Machine-learning estimates, not calculations

According to ML-estimated r²SCAN+rVV10, rhombohedral nickel carbide (11-23) grown on cubic lithium (110) has a work of separation of 2.51 J/m².
At the ML-estimated r²SCAN+rVV10 level, Cmcm YSi(010) on Pmmn Cu3Al(100) shows a work of separation of 2.21 J/m².
According to ML-estimated r²SCAN+rVV10, F-43m HfPdSn(110) on P-4m2 Ga2AsP(100) [zincblende (110)] has a work of separation of 1.85 J/m².
At the ML-estimated r²SCAN+rVV10 level, tetragonal Mo<sub>3</sub>B<sub>2</sub> (110) grown on orthorhombic iridium monosilicide (101) shows a work of separation of 4.82 J/m².
According to ML-estimated r²SCAN+rVV10, the interface between AgMg (110) and A-type sesquioxide-type lanthanum oxide (0001) (remark: this method failed a lab check: a work of adhesion's change between two substrates) has a work of separation of 1.01 J/m².
According to ML-estimated r²SCAN+rVV10, rhombohedral thallium bismuth sulfide (0001) grown on cubic cobalt(II) oxide (100) has a work of separation of 0.41 J/m².
According to ML-estimated r²SCAN+rVV10, tungsten (110) [Im-3m] grown on orthorhombic BaCu<sub>2</sub>Se<sub>2</sub> (001) (remark: this method failed a lab check: work of separation) has a work of separation of 2.91 J/m².
At the ML-estimated r²SCAN+rVV10 level, tetragonal zinc aluminum telluride (100) grown on rhombohedral cuprous chromite (1-102) shows a work of separation of 0.53 J/m².